Estimates for ideal, clean interfaces

orthorhombic LaOS(201)/tetragonal Ba2ZnN2(001) was studied in ML-predicted r2SCAN+rVV10, where its W_sep equals 1.1 J/m2.
orthorhombic NbB(001)/trigonal BaMg2P2(10-11) was studied in ML-predicted r2SCAN+rVV10 (remark: this method failed a lab check: work of separation), where its W_sep equals 2 J/m2.
Within ML-predicted r2SCAN+rVV10, cubic Co2FeAl(110)/hexagonal BeO(10-10) (remark: this method failed a lab check: work of separation) is found to have a W_sep of 0.8 J/m2.
P-3m1 SiTe2(0001) on Fm-3m SrCl2(111) was studied in ML-predicted r2SCAN+rVV10 (remark: this method failed a lab check: work of separation), where its W_sep equals 0.2 J/m2.
Within ML-predicted r2SCAN+rVV10, cubic Mo(111)/cubic LaRh2(100) is found to have a W_sep of 3.9 J/m2.
orthorhombic Y4C5(110)/tetragonal RuO2(110) was studied in ML-predicted r2SCAN+rVV10, where its W_sep equals 3 J/m2.
Within ML-predicted r2SCAN+rVV10, orthorhombic Y4C5(100)/tetragonal BaTe2(101) (remark: this method failed a lab check: work of separation) is found to have a W_sep of 1.6 J/m2.
hexagonal MgB2(10-10)/hexagonal RhTe(10-11) was studied in ML-predicted r2SCAN+rVV10, where its W_sep equals 3.3 J/m2.